These calculated values have been blurred a little, so none is exact.

According to approximate HSE06, the binding energy (positive if they attract) (Fermi level at the valence band's top) for the H-O pair (H(i)–O(P)) in zinc-blende gallium monophosphide equals 0.85 eV.
Result for the In-C pair (In(Hf)–C(O)) in baddeleyite-type hafnium(IV) oxide (remark: the host may rearrange around C_O–In_Hf(+5); the host may rearrange around C_O(+6); C_O(+6) may not be converged), approximate PBE0 level, binding energy (positive if they attract) (C_O(+6) + In_Hf(-1) → C_O–In_Hf(+5)): about 2.09 eV.
For a system consisting of the H-P pair (H(i)–P(Si)) in 4H-carborundum (No. 186), the approximate HSE06 binding energy (positive if they attract) (P_Si(+1) + H_i(-1) → P_Si–H_i(0)) is 0.41 eV.
In the approximate HSE06 description of As on Ga's site next to N on As's site in zinc-blende GaAs (F-43m), the binding energy (positive if they attract) (As_Ga(0) + N_As(0) → As_Ga–N_As(0)) is 1.05 eV.
For the N-Si pair (N(i)–Si(Hf)) in monoclinic hafnium(IV) oxide (No. 14) (remark: the host may rearrange around Si_Hf–N_i(-3); N_i(-3) can rearrange into a lower defect; the host may rearrange around N_i(-3); N_i can rearrange into a lower defect), approximate r²SCAN gives the binding energy (positive if they attract) (Si_Hf(0) + N_i(-3) → Si_Hf–N_i(-3)) as about 1.57 eV.
Using approximate HSE06, we find that the binding energy (positive if they attract) (Fermi level at the valence band's top) for the H-Se pair (H(i)–Se(As)) in zinc-blende gallium monoarsenide (No. 216) is 0.1 eV.
Approximate r²SCAN puts the binding energy (positive if they attract) (v_O(+1) + v_Zr(-4) → v_O–v_Zr(-3)) for a vacancy of O next to a vacancy of Zr in HfZrO4 (Pc, an ordered alloy) (remark: v_Zr can rearrange into a lower defect) at 1.8 eV.
Turning to Ba on Hf's site next to Zr on Hf's site in monoclinic HfO2 (P21/c) (remark: the host may rearrange around Ba_Hf–Zr_Hf(0); the host may rearrange around Ba_Hf(0)), the approximate r²SCAN binding energy (positive if they attract) (Ba_Hf(0) + Zr_Hf(0) → Ba_Hf–Zr_Hf(0)) amounts to about 0.21 eV.
The binding energy (positive if they attract) (La_Zr(-1) + N_O(+5) → La_Zr–N_O(+4)) obtained with approximate PBE0 for the N-La pair (N(O)–La(Zr)) in monoclinic zirconium(IV) oxide (No. 14) (remark: the host may rearrange around La_Zr–N_O(+4)) is 1.08 eV.
The approximate r²SCAN number for the binding energy (positive if they attract) (Sc_Hf(-1) + Ti_Hf(-1) → Sc_Hf–Ti_Hf(-2)) of the Ti-Sc pair (Ti(Hf)–Sc(Hf)) in monoclinic hafnium zirconate (HfZrO4) (No. 7, long-range-ordered alloy) is -0.16 eV.
With approximate r²SCAN, the binding energy (positive if they attract) (W_In(+3) + v_In(-3) → W_In–v_In(0)) for the vacancy-W pair (V(In)–W(In)) in cubic diindium trioxide is about 3.96 eV.
